Machine-learning estimates, not calculations

When a single P atom replacing Si paired with a single Bi atom replacing Ge at nearest-neighbour distance in zinc-blende SiGe (F-43m) (an ordered alloy) is calculated with ML-HSE06 (remark: shallow levels aren't counted), the E_C − ε(+2/+1) is 0.49 eV. When migration of interstitial germanium in Al2O3 (R-3c) (corundum, charge +2) is calculated with surrogate r2SCAN, the diffusion barrier is 2.52 eV. When the interstitial Mn atom, q = +1 in ZrO2 (monoclinic) is calculated with estimated HSE06, the activation energy for migration is 2.85 eV. When Zr migration by the vacancy mechanism in BeO (P63mc) (wurtzite, on Be's site, paired with a vacancy of Be, charge 0) is calculated with ML-estimated r2SCAN, the migration barrier is 2.4 eV. When Li on Zr's site next to Sc on Hf's site in Hf0.5Zr0.5O2 in hafnia's polar orthorhombic form, with Hf and Zr in alternate (001) planes is calculated with ML-estimated HSE06, the reaction energy gain for Li_Zr(+1) + Sc_Hf(0) → Li_Zr–Sc_Hf(+1) is 1.05 eV. We ran ML-r2SCAN on the +1 state of the B interstitial in Ga2O3 (C2/m) (β-phase) and found that its migration energy is 1.26 eV. When one Ta atom in place of a host Zn atom and an extra F atom between lattice sites side by side in wurtzite ZnO is calculated with ML-HSE06 (remark: shallow levels aren't counted), the (+2/+1) level measured from the valence band maximum is 2.1 eV. We ran surrogate HSE06 on a nearest-neighbor pair of an oxygen interstitial and sodium on the boron site in h-BN (P63/mmc) and found that its binding energy for Na_B(0) + O_i(+1) + h⁺ → Na_B–O_i(+2) is 2.93 eV. When Bi_int^+3 in CaF2 (fluorite-type) is calculated with estimated HSE06, the rate-limiting migration barrier is 1.97 eV. When B at a site normally held by C and a vacancy left by a missing C atom on neighbouring sites in C (Fd-3m) is calculated with surrogate HSE06, the equilibrium binding energy at the conduction band's bottom is 1.3 eV. We ran surrogate HSE06 on Ba in place of one Zn atom paired with a W_In substitution in crystalline InGaZnO4, with Ga and Zn ordered in rows and found that its binding energy (positive if they attract) (Ba_Zn(0) + W_In(+1) → Ba_Zn–W_In(+1)) is 0.11 eV. We ran estimated HSE06 on the nearest-neighbour configuration of the La-on-Hf substitution and Be substituting for Hf in monoclinic HfO2 (P21/c) and found that its binding energy with pair and constituents neutral is 1.95 eV. We ran ML-estimated HSE06 on the first-neighbour pair formed by the C_O substitutional defect and the Cl-on-O substitution in rutile SnO2 (remark: shallow levels aren't counted) and found that its energy of the +5/+3 transition below the conduction band bottom is 1.7 eV. We ran surrogate HSE06 on the Sn_Ge-Mn_i complex in diamond-cubic Ge and found that its binding energy (positive if they attract) (between neutral defects) is 0.07 eV. We ran estimated HSE06 on the nearest-neighbour pair of the Hf_Cd substitutional defect and one Cd atom in an interstitial position in zinc-blende CdTe (F-43m) (remark: shallow levels aren't counted) and found that its +2/+1 level relative to the VBM is 1.43 eV. We ran ML-estimated HSE06 on the V_N-V_N complex in wurtzite GaN (P63mc) and found that its charge-conserving binding energy for v_N(0) + v_N(0) → v_N–v_N(0) is 1.07 eV. We ran ML-estimated HSE06 on I in interstitial configuration [-1] in Y3Al5O12 (garnet) and found that its migration barrier is 0.78 eV. When the Br_O-V_O pair in rock-salt MgO is calculated with ML-predicted HSE06 (remark: shallow levels aren't counted), the +2/+1 transition level relative to the CBM (downward) is 3.26 eV. We ran ML-predicted r2SCAN on the -1 state of vacancy-assisted Cl on Si sites (with V_Si) in SiC (4H) and found that its activation energy for migration is 4.89 eV. We ran estimated r2SCAN on the interstitial Mn atom in charge state +2 in Si (Fd-3m) (diamond-cubic) and found that its energy barrier for diffusion (excluding formation) is 0.8 eV. We ran ML-estimated r2SCAN on Hf_i in the 0 charge state in orthorhombic Si2N2O and found that its activation energy for migration is 1.18 eV. We ran surrogate HSE06 on the O interstitial immediately neighbouring interstitial F in bixbyite In2O3 (Ia-3) (remark: shallow levels aren't counted) and found that its energy of the 0/-1 transition below the conduction band bottom is 1.08 eV. When the F_P-Sn_In pair in cubic InP (F-43m) is calculated with ML-predicted HSE06 (remark: shallow levels aren't counted), the energy of the +1/0 transition above the valence band top is 1.25 eV. We ran ML-estimated r2SCAN on substitutional Sc on the Pt sublattice diffusing with a Pt vacancy in fcc Pt and found that its activation energy for migration is 1.53 eV. When a complex of one Si atom in place of a host S atom and Sc at a site normally held by Mo at nearest-neighbour separation in 2H-MoS2 is calculated with ML-predicted HSE06, the binding energy with the Fermi level at the conduction band's bottom is -0.72 eV. We ran ML-HSE06 on the 1NN complex of the Na_i defect with As at a site normally held by O in alpha-SnO (P4/nmm) and found that its binding energy in the neutral charge state is 1.07 eV. We ran ML-HSE06 on Cd on Si's site next to Na on Si's site in α-quartz SiO2 and found that its binding energy associated with Cd_Si(-2) + Na_Si(-2) → Cd_Si–Na_Si(-4) is -1.39 eV. When the Se_As-As_i pair in In0.5Ga0.5As, with In and Ga in alternate (001) planes (the real alloy is mostly random) is calculated with ML-predicted HSE06, the binding energy (positive if they attract) (Se_As(+1) + As_i(+1) → Se_As–As_i(+2)) is -0.28 eV. When Re on Al's site next to interstitial Be in rhombohedral LaAlO3 is calculated with ML-HSE06, the pair binding energy (Re_Al(+4) + Be_i(+2) → Re_Al–Be_i(+6)) is -1.09 eV. When O substituting N and migrating via a N vacancy carrying total charge +4 in AlN (wurtzite) is calculated with ML-estimated r2SCAN, the long-range migration barrier is 2.5 eV. We ran ML-estimated HSE06 on Pt_int in the 0 charge state in rutile TiO2 and found that its kinetic barrier to long-range diffusion is 1.1 eV. When C_int carrying total charge -2 in zinc-blende GaP is calculated with estimated r2SCAN, the hopping barrier for long-range diffusion is 1.23 eV.